cubic Mg3P2, oxygen substitutional on phosphorus | ML-r2SCAN with HSE06 band edges (remark: further charges may be stable) | (+/0) level relative to the valence band maximum 2.00 eV
Cu2CdSiSe2S2 in C2, Bi on Se's site | ML-HSE (remark: further charges may be stable) | (+/0) level relative to the valence band maximum 0.50 eV
BaPdTeO6 in P312, No. 149, carbon substitutional on oxygen | ML-r2SCAN with HSE06 band edges (remark: further charges may be stable) | (+/0) level relative to the valence band maximum 1.68 eV
Rb2Ni3S4 in P6_3/mmc, No. 194, iron substitutional on nickel | ML-HSE (remark: further charges may be stable) | (+/0) level relative to the valence band maximum 0.65 eV